Task: estimate the ML-r2SCAN result for a (100)-oriented ReNaSiO6 surface (C2/c).
Answer: E_surf 0.4 J m-2

Q: What does ML-r2SCAN give for the (101) surface of Li8MgCd9Ni20 (Pma2)?
A: The E_surf is 1.2 J m-2.